Estimated by a model fitted to DFT

cubic Co2MnSi(111) grown on monoclinic TaAs2(20-1)
functional: ML-estimated r²SCAN+rVV10
work per unit area to separate the interface into two free surfaces: 3.06 J m⁻²

Sc(0001) on CaMoO4(001) (scheelite structure)
functional: ML-estimated r²SCAN+rVV10
remark: this method failed a lab check: a work of adhesion's change between two substrates
reversible work per unit area to separate the interface into two free surfaces: 3.3 J m⁻²

TiSi2-type RuAl2(001) grown on cubic Rb2S(111)
functional: ML-estimated r²SCAN+rVV10
work per unit area to separate the interface into two free surfaces: 0.37 J m⁻²

tetragonal CuAl2(110) grown on tetragonal W5Si3(110)
functional: ML-estimated r²SCAN+rVV10
work per unit area to separate the interface into two free surfaces: 3.45 J m⁻²

fcc Co(100) grown on TiSi2(010) (Cmcm)
functional: ML-estimated r²SCAN+rVV10
work per unit area to separate the interface into two free surfaces: 5.82 J m⁻²

Immm Rb2PtS2(001) on R-3m LiCoO2(10-14)
functional: ML-estimated r²SCAN+rVV10
work per unit area to separate the interface into two free surfaces: 0.45 J m⁻²

hexagonal NbAu2(10-10) grown on L12 HfIr3(100)
functional: ML-estimated r²SCAN+rVV10
work per unit area to separate the interface into two free surfaces: 6.47 J m⁻²

hexagonal Sr(0001) grown on monoclinic TaON(100)
functional: ML-estimated r²SCAN+rVV10
remark: this method failed a lab check: work of separation
work per unit area to separate the interface into two free surfaces: 1.81 J m⁻²